According to ML-r²SCAN, NaTaWO₆ (P2₁) has an electronic contribution to the dielectric constant of 4.63. At the ML-r2SCAN+rVV10 level, 1L PtS₂ on a HfSiS electrode shows a work of adhesion W_adh for rigid separation of 0.28 J m⁻². At the ML-r2SCAN and r2SCAN+rVV10 level, Pd₃Sc₂S₆ (P6₃/mmc) shows an electronic contribution to the dielectric constant of 10.0. According to ML-r2SCAN+rVV10, I4/mmm In(001) on Pnma YF3(101) (remark: this method failed a lab check) has a W_sep of 0.30 J m⁻². According to ML-HSE, V(S) in Na₄TaNb₃S₁₂ (R3) (remark: further charges may be stable) has an E(+/0) - E_VBM of 1.91 eV. At the ML-HSE level, La₃Ge₅ (P-62c) shows a predicted band gap Eg of 0.00 eV. At the ML-r²SCAN level, Ag₃Pt₃O₇ (R-3) shows a ΔHf of -0.41 eV atom⁻¹. At the ML model of the study of adsorption in HSE06+D4 (starting from r2SCAN's structures) level, the PtIn(100) surface (C2/m) shows an E_ads of CO (HSE06+D4) of -1.35 eV. According to ML-r²SCAN, the Ca₂ScF₇(11-1) surface (C2/c) has a valence band maximum below the vacuum level of 8.74 eV. According to ML-r²SCAN, MnAg4S3 (Cmcm) has an electron effective mass of 0.248 mₑ. According to ML-r²SCAN, BaNdCdPSe2 (Cmcm) has an electron effective mass of 0.51 mₑ. According to ML-r2SCAN, quasi-harmonic to first order, Sc₂ZrZn₂ (Cmcm) has a direction-averaged linear expansion coefficient αL(300 K) computed with the r2SCAN functional of 11.7 ppm/°C.